Machine-learning estimates, not calculations

According to ML-predicted r2SCAN+rVV10, Fd-3m Si(110) on F-43m TbNiSb(110) has a work of separation of 2.14 J/m². According to ML-predicted r2SCAN+rVV10, the Fm-3m Ir(110)/I4/mcm CuAl2(211) interface has a work of separation of 5.42 J/m². According to ML-predicted r2SCAN+rVV10, the Pnma TiB(210)/Pnma SrCaGe(001) interface (remark: this method failed a lab check: work of separation) has a work of separation of 1.83 J/m². At the ML-predicted r2SCAN+rVV10 level, the I-42d SiO2(110)/Fddd RuAl2(111) interface shows a work of separation of 1.9 J/m². According to ML-predicted r2SCAN+rVV10, the Fm-3m Co2MnGe(110)/P63/mmc Hf(0001) interface has a work of separation of 4.47 J/m². According to ML-predicted r2SCAN+rVV10, Pm-3m TbHg(100) on P4mm BaTiO3(110) (remark: this method failed a lab check: work of separation) has a work of separation of 2.09 J/m². According to ML-predicted r2SCAN+rVV10, the R-3m As(0001)/Fd-3m TiW(100) [bcc (100)] interface has a work of separation of 3.09 J/m². According to ML-predicted r2SCAN+rVV10, the Pm-3m BaMoO3(110)/Fm-3m PbSe(100) interface (remark: this method failed a lab check: work of separation) has a work of separation of 0.82 J/m². At the ML-predicted r2SCAN+rVV10 level, the P42/mnm RuO2(100)/Cmc21 K2Se3(100) interface (remark: this method failed a lab check: work of separation) shows a work of separation of 1.03 J/m². According to ML-predicted r2SCAN+rVV10, the P63/mmc AlTi4N3(0001)/P63/mcm Hf5Ge3(0001) interface has a work of separation of 4.1 J/m². According to ML-predicted r2SCAN+rVV10, the Fm-3m Ag(110)/Im-3m Fe(100) interface has a work of separation of 2.52 J/m². At the ML-predicted r2SCAN+rVV10 level, the P6/mmm TaB2(0001)/I4/mmm TiAl3(112) interface shows a work of separation of 4.35 J/m². According to ML-predicted r2SCAN+rVV10, the Fm-3m NaI(100)/P212121 BaSiO3(001) interface has a work of separation of 0.49 J/m². According to ML-predicted r2SCAN+rVV10, the Pm-3m RuAl(110)/I-42m NiSi3P4(102) interface (remark: this method failed a lab check: work of separation) has a work of separation of 3.24 J/m². According to ML-predicted r2SCAN+rVV10, the Fd-3m MgRh2O4(100)/I-42d CdSiAs2(101) interface has a work of separation of 1.49 J/m². According to ML-predicted r2SCAN+rVV10, the P63/mmc Mo2GaC(0001)/P-3m1 SnS2(0001) interface (remark: this method failed a lab check: work of separation) has a work of separation of 3.01 J/m². According to ML-predicted r2SCAN+rVV10, the Fd-3m LiGa(111)/Pm-3m ScAl3(111) interface has a work of separation of 1.17 J/m². At the ML-predicted r2SCAN+rVV10 level, the Immm Ti3B4(001)/P-3m1 Co2AlSi2(11-20) interface shows a work of separation of 3.27 J/m². At the ML-predicted r2SCAN+rVV10 level, the F-43m ZnTe(100)/Im-3 IrAs3(100) interface shows a work of separation of 0.77 J/m². At the ML-predicted r2SCAN+rVV10 level, Fm-3m Li2Te(110) on Pm-3m KZnF3(110) shows a work of separation of 0.77 J/m². At the ML-predicted r2SCAN+rVV10 level, the Fm-3m Pt(110)/R-3m NaScO2(0001) interface (remark: this method failed a lab check: work of separation) shows a work of separation of 0.87 J/m². At the ML-predicted r2SCAN+rVV10 level, the Pm-3n Nb3Sn(110)/Pnma HfSi(110) interface shows a work of separation of 4.51 J/m². At the ML-predicted r2SCAN+rVV10 level, Ru(0001) in contact with NbB(111) (remark: this method has passed no lab check, and failed one on pairs that react) shows a work of separation of 5.29 J/m². According to ML-predicted r2SCAN+rVV10, the P63/mmc Sr(10-11)/P-3m1 MgAl2C2(10-11) interface (remark: this method failed a lab check: work of separation) has a work of separation of 0.98 J/m².